According to ML-r2SCAN+rVV10 with HSE06 band edges, the PbF2(111) (fluorite structure)–Cu3Au(111) interface has an electron barrier of 2.4 eV.

According to ML-r2SCAN+rVV10, a-Al0.64Ti0.36O1.68 (remark: a learned potential made the glass) has a Young's modulus of 148 GPa.

According to ML-r2SCAN+rVV10, Fm-3m TaN(100) on P6/mmm CoSn(10-10) (remark: this method failed a lab check) has a work of separation of 2.3 J/m².

According to ML-r2SCAN+rVV10 with HSE06 band edges, the Y2Si2O7(110) (thortveitite structure)–Au(001) interface has an electron barrier of 3.2 eV.

At the ML-r2SCAN level, V3N2S (P63/mmc) shows a plasma frequency of 2.7 eV.

According to ML-r2SCAN+rVV10 with HSE06 band edges, RuAl(110) on Nb2O5(110) (B-type pentoxide structure) has an electron barrier of 0.8 eV.

According to ML-r2SCAN, the interface between Bi3Tl and amorphous Al2O3 (remark: a learned potential made the glass; this method failed a lab check) has an effective work function of 4.1 eV.

At the ML-r2SCAN+rVV10 level, the NbC(100)/1L-WSi2N4 junction shows a unrelaxed work of separation of 0.4 J/m².

According to ML-r2SCAN+rVV10, amorphous Si40Sb14Te46 (remark: a learned potential made the glass) has a formation energy of 0.1 eV/atom.

At the ML-r2SCAN level, amorphous germanium magnesium oxynitride (Ge0.84Mg0.16O1.038N0.535) (remark: a learned potential made the glass) shows a formation energy of -1.6 eV/atom.

According to ML-r2SCAN+rVV10, a single Hf ↔ Sb site swap in hafnium diantimonide (No. 164) (charge: 0) has an energy to exchange two nearby atoms of 2.9 eV.

According to ML-r2SCAN, Au2 N2 Sr5 (No. 12) has a resistivity at 300 K of 79 μΩ cm.

At the ML-HSE06 level, the magnesium self-interstitial in Al2 Mg1 Se4 (No. 20) (remark: further charges may be stable) shows a transition level above valence band (+1/0) of 3.0 eV.

At the ML-r2SCAN level, a-In0.55Ga0.24Zr0.13Zn0.08O1.53 (remark: a learned potential made the glass) shows a static dielectric constant of 16.

According to ML-r2SCAN, the a-SiO2/a-HfO2 heterostructure with a ternary oxide interlayer of 75 cation% U and 25 cation% Sc (remark: a learned potential made the glass; this method failed a lab check; the HfO2 is largely crystalline) has a threshold shift of -0.18 V.

At the ML-HSE06+SOC level, the GaAs1−xSbx (x = 0.5625)/CdxMg1−xSe (x = 0.1875) heterojunction, pseudomorphic on InAs(001) (remark: this method failed a lab check) shows a hole barrier from the first layer into the second of 2.0 eV.